Estimates for ideal, clean interfaces

Q: What does estimated r²SCAN+rVV10 give for rhombohedral MgPdF6(0001) on a hexagonal BN(0001) substrate?
A: The separation work is 0.61 J/m².

Task: estimate the estimated r²SCAN+rVV10 result for monoclinic TiO(201) on a hexagonal Hf(0001) substrate.
Answer: separation work 3.07 J/m²

Task: estimate the estimated r²SCAN+rVV10 result for tetragonal AlGaAs2(112) [zincblende (110)] on a cubic Cu3TaSe4(110) substrate.
Answer: separation work 0.84 J/m²

Task: estimate the estimated r²SCAN+rVV10 result for tetragonal Cu2CdGeSe4(001) on a cubic PbS(110) substrate.
Answer: separation work 0.62 J/m²